Surrogate-model predictions

Within estimated HSE06, Cl on O's site next to interstitial Na in wurtzite ZnO is found to have a stabilization energy of the pair in Cl_O(+1) + Na_i(+1) → Cl_O–Na_i(+2) of -0.43 eV. Within ML-estimated HSE06, substitutional palladium on the silicon sublattice next to an extra, interstitial chromium atom in diamond cubic Si (Fd-3m) (remark: shallow levels aren't counted) is found to have a thermodynamic +1/0 level above the valence band of 0.36 eV. Within estimated HSE06, substitutional Lu on the Hf site adjacent to one Na atom in an interstitial position in monoclinic HfO2 is found to have a charge-neutral pair binding energy of 5.35 eV. Cr(i) in charge state +3 in YF3 (orthorhombic) was studied in surrogate r2SCAN, where its diffusion barrier equals 1.85 eV. Within ML-estimated HSE06, a complex of the K_Al substitutional defect and a single Ca atom replacing La at nearest-neighbour separation in rhombohedral LaAlO3 (R-3c) (remark: shallow levels aren't counted) is found to have a transition level above valence band (+1/0) of 0.6 eV. The first-neighbour pair formed by a single N atom replacing O and Re on the Zr sublattice in monoclinic ZrO2 (P21/c) was studied in surrogate HSE06 (remark: shallow levels aren't counted), where its +1/0 level relative to the VBM equals 3.26 eV. Within ML-estimated HSE06, a pair made of a vanadium dopant on a Si site and a Ga dopant on a Si site in 4H-SiC (P63mc, hexagonal) (remark: shallow levels aren't counted) is found to have an acceptor level (−1/0) above Ev of 1.57 eV. Within ML-predicted HSE06, oxygen substituting for nitrogen beside substitutional lutetium on the boron sublattice in BN (F-43m) is found to have an equilibrium binding energy at the valence band's top of 0.86 eV. The +2 state of interstitially diffusing Mo in zinc-blende CdTe was studied in ML-r2SCAN, where its migration barrier equals 0.97 eV. The 1NN complex of As on the C sublattice with a single Zr atom replacing C in C (Fd-3m) was studied in estimated HSE06 (remark: shallow levels aren't counted), where its +1/0 level below the conduction band minimum equals 0.9 eV. The Co interstitial in charge state 0 in quartz-type GeO2 was studied in estimated r2SCAN, where its migration barrier equals 0.39 eV. Within ML-HSE06, Fe on Ga's site next to Si on Ga's site in β-Ga2O3 (C2/m) is found to have a binding energy (positive if they attract) (between neutral defects) of 0.86 eV. Within surrogate HSE06, Ga on Si's site next to Sn on Si's site in α-quartz SiO2 (P3221) (remark: shallow levels aren't counted) is found to have a distance of the -1/-2 level below the conduction band of 0.49 eV. Within ML-estimated HSE06, the Li_Al-Mn_i pair in wurtzite AlN is found to have an energy lowering upon pairing, Li_Al(-2) + Mn_i(0) → Li_Al–Mn_i(-2) of 0.7 eV. The nearest-neighbour pair of one Be atom in place of a host Ga atom and Sc substituting for Ga in zinc-blende GaAs was studied in surrogate HSE06, where its pair binding energy (Be_Ga(-1) + Sc_Ga(0) → Be_Ga–Sc_Ga(-1)) equals 0.03 eV. Within ML-estimated r2SCAN, the +2 state of Ti_i in rutile SnO2 is found to have a migration barrier of 0.67 eV. A complex of carbon in place of one gallium atom and selenium at a nitrogen site in wurtzite GaN (P63mc) was studied in estimated HSE06 (remark: shallow levels aren't counted), where its transition level above valence band (+1/0) equals 3.07 eV. Within ML-HSE06, the F_P-Fe_i complex in zinc-blende InP (F-43m) is found to have a binding energy when E_F lies at the valence band's top of -0.67 eV. A Lu atom occupying a Mo lattice site neighboring vanadium in an interstitial position in molybdenite (molybdenum disulfide) (P63/mmc) was studied in surrogate HSE, where its binding energy (positive if they attract) (Fermi level at the conduction band's bottom) equals 0.41 eV. Interstitial C next to interstitial H in diamond-cubic Ge was studied in ML-predicted HSE06, where its complex binding energy with E_F at the conduction band's bottom equals 1.92 eV. The first-neighbour pair formed by interstitial Ni and Li occupying one Al site in alpha-Al2O3 (R-3c) was studied in ML-estimated HSE06, where its energy released by the reaction Li_Al(-2) + Ni_i(+2) → Li_Al–Ni_i(0) equals 2.67 eV. Within ML-predicted HSE06, a complex of gallium at an aluminum site and a La_Al substitution in zinc-blende AlAs is found to have a binding energy (positive if they attract) (Fermi level at the valence band's top) of 0.05 eV. Substitutional calcium on the silicon sublattice next to sodium in place of one zirconium atom in zircon, ZrSiO4 was studied in ML-HSE06 (remark: shallow levels aren't counted), where its -1/-3 level relative to the VBM equals 2.04 eV. Within ML-HSE06, the N_O-K_i pair in cubic Sc2O3 (Ia-3) is found to have a charge-conserving binding energy for N_O(0) + K_i(+1) → N_O–K_i(+1) of 0.14 eV. A nearest-neighbor pair of a Co interstitial and As at an O site in hafnon (HfSiO4) was studied in estimated HSE06 (remark: shallow levels aren't counted), where its transition level above valence band (+1/0) equals 3.6 eV. Interstitial Ni adjacent to the H_i defect in α-BeO was studied in surrogate HSE06, where its complex binding energy, H_i(-1) + Ni_i(-2) → H_i–Ni_i(-3) equals -0.48 eV. Within ML-HSE06, a nearest-neighbor pair of P at a Si site and In in place of one Ge atom in zinc-blende SiGe (F-43m) (an ordered alloy) is found to have a binding energy (positive if they attract) (between neutral defects) of 1.81 eV. Substitutional Fe on the Ga sublattice next to Si on the Sb site in GaSb-I was studied in surrogate HSE06, where its binding energy evaluated at the valence band's top equals -0.04 eV. Mo in interstitial configuration in charge state +3 in TiO2 (I41/amd) (anatase) was studied in estimated HSE06, where its energy barrier for diffusion (excluding formation) equals 1.67 eV. Within surrogate HSE06, the Lu-on-W substitution in the first coordination shell of C substituting for Se in bulk 2H-WSe2 is found to have a complex binding energy for total charge -2 of 0.19 eV. Cl substituting O and migrating via a O vacancy [+1] in hexagonal La2O3 was studied in ML-estimated r2SCAN, where its kinetic barrier to long-range diffusion equals 2.56 eV.